These calculated values have been blurred a little, so none is exact

An As_N substitution beside Al at a Ga site in wurtzite GaN was studied in approximate HSE06, where its binding energy of the +2 complex equals 0.15 eV. One C atom in place of a host Al atom and an empty O lattice site on neighbouring sites in α-Al2O3 was studied in approximate HSE06 (remark: C_Al–v_O can rearrange into a lower defect), where its binding energy when E_F lies at mid-gap equals 2.04 eV. Within approximate HSE06, Y occupying one Zr site as a nearest neighbour of substitutional Al on the Zr site in Hf0.5Zr0.5O2 in hafnia's polar orthorhombic form, with Hf and Zr in alternate (001) planes is found to have a pair binding energy (Al_Zr(0) + Y_Zr(0) → Al_Zr–Y_Zr(0)) of 1.44 eV.